Neural-network predictions for possibly hypothetical materials (not first-principles results).

Mg2Ir3Si [P63/mmc], (11-20) surface / ML-r2SCAN / specific surface energy 1.80 J/m²
SrCa₂PdO₅ (strontium calcium palladium oxide) [No. 71], temperature: 300 / ML-r2SCAN / isotopically pure average lattice thermal conductivity at 300 K (r2SCAN, BTE) 3.5 W m⁻¹ K⁻¹
amorphous Al-La-Mg-O-N (cation ratio Al:La:Mg = 58:23:19, N/(N+O) = 0.43) / ML-r2SCAN with HSE06's shift (remark: a learned potential made the glass; this method failed a lab check) / predicted optical band gap (Tauc) 3.92 eV
LiMnPaS₄ (lithium manganese protactinium sulfide) [No. 74], Li_Mn + Mn_Li antisite pair, charge: 0 / ML-r2SCAN / formation energy of a pair of neighbouring anti-site defects 0.13 eV
Tb3Pt4Ga7 [C2/m] / ML-r2SCAN / ω_p 3.69 eV
ordered Hf₀.₂Zr₀.₈Ir [No. 123] / ML-r2SCAN / ω_p 5.59 eV
amorphous As–Te–Se (35 at.% As, 57 at.% Te and 8 at.% Se) / ML-r2SCAN+rVV10 (remark: a learned potential made the glass) / energy of formation from the elements 0.11 eV atom⁻¹
Ti₃CSe [No. 63] / ML-r2SCAN / ω_p 2.62 eV